Estimated by a model fitted to DFT

* PtSe2(0001) (P-3m1)/BaMoO3(111) (Pm-3m) junction: ML-estimated r2SCAN+rVV10 work per unit area to separate the interface into two free surfaces 1.7 J m⁻²
* ScB2(11-20) (P6/mmm)/SrGa4(103) (I4/mmm) junction: ML-estimated r2SCAN+rVV10 work per unit area to separate the interface into two free surfaces 2.3 J m⁻²
* LuS(100) (Fm-3m)/ZrGe2(021) (Cmcm) junction: ML-estimated r2SCAN+rVV10 work per unit area to separate the interface into two free surfaces 1.5 J m⁻²
* YF3(101) (Pnma)/Ag2BaGeS4(100) (I-42m) junction: ML-estimated r2SCAN+rVV10 work per unit area to separate the interface into two free surfaces 0.6 J m⁻²
* Re(0001) coating on ScPO4(100): ML-estimated r2SCAN+rVV10 (remark: this method failed a lab check: a work of adhesion's change between two substrates) reversible work per unit area to separate the interface into two free surfaces 0.8 J m⁻²
* AlN(10-10) (P63mc)/CsH(100) (Fm-3m) junction: ML-estimated r2SCAN+rVV10 work per unit area to separate the interface into two free surfaces 0.8 J m⁻²
* RuAl(110) coating on MoB(110): ML-estimated r2SCAN+rVV10 (remark: this method has passed no lab check, and failed one on pairs that react) reversible work per unit area to separate the interface into two free surfaces 4.1 J m⁻²
* PdAs2(100) (Pa-3)/LaCuO3(01-12) (R-3c) junction: ML-estimated r2SCAN+rVV10 work per unit area to separate the interface into two free surfaces 2.2 J m⁻²